ML-r2SCAN+rVV10 gives Y2SnS4 (C2/m) a bulk modulus of 53 GPa.
ML-r2SCAN+U predicts that Y4Cu3WO12 (P21/c) has a bulk modulus of 152 GPa.
ML-r2SCAN+U predicts that cubic Ag3 Nb3 O18 P2 Sb4 (No. 205) has a bulk modulus of 92 GPa.
ML-DFT (r2SCAN) predicts that monoclinic Ag1 In1 S4 Sn1 (No. 15) has a bulk modulus of 67 GPa.
ML-DFT (r2SCAN) gives hexagonal Al3 Ni1 Sc2 (No. 187) a bulk modulus of 102 GPa.
ML-DFT (r2SCAN) predicts that rhombohedral Ba4 In1 Mn1 Si4 Ta2 (No. 160) has a bulk modulus of 37.8 GPa.
ML-DFT (r2SCAN) gives tetragonal As4 Ba4 Ge4 Ir3 Ru4 Ti1 (No. 99) a bulk modulus of 76 GPa.
ML-r2SCAN+rVV10 gives Mg3Si2P4 (P21) a bulk modulus of 69 GPa.
ML-DFT (r2SCAN) predicts that orthorhombic Ag2 Sb4 Sn5 (No. 40) has a bulk modulus of 48.0 GPa.
ML-DFT (r2SCAN) gives rhombohedral B3 Ni1 Rh3 (No. 148) a bulk modulus of 250 GPa.
ML-DFT (r2SCAN) predicts that monoclinic As3 Co2 Te1 (No. 4) has a bulk modulus of 125 GPa.
ML-DFT (r2SCAN) gives Y3Zr3CoSb2 (P-62m) a bulk modulus of 83 GPa.